Compound; Space group; Method; Result
tetragonal LaMg₂VInGaAu₇; I4mm; ML-r2SCAN; elastic constant (C44) 35.9 GPa
Zr4AuIn3; P4/mmm; ML-r2SCAN; daylight through a 10 nm film 29.8 %
ScRhSn4; I4/mcm; ML-r2SCAN; resistivity times mean free path along best axis 22.9 ×10⁻¹⁶ Ω m²
cubic P₂Zr₂Co₃; I2₁3; ML-r2SCAN; net moment 0.122 μB/atom
film of xenon(110) (Fm3̄m) on NaScO₂(0001) (R3̄m); -; ML-r2SCAN+rVV10; shortest distance across 3.28 Å
hexagonal TcPdP₂; P6₃/mmc; ML-r2SCAN; resistivity times mean free path 16.2 ×10⁻¹⁶ Ω m²
orthorhombic Er₃O₂F₅; Pnma; ML-HSE06; electronic polarisability 10.9 Å³ per formula unit
monoclinic K₂₁MgMn₁₂O₃₅(NO₂); Pm; ML-HSE06; net moment 0.010 μB/atom